SrZnCu (P-6m2)
functional: ML-r2SCAN meta-GGA
interband part of Im ε(ω) at a photon energy of 3 eV: 4.14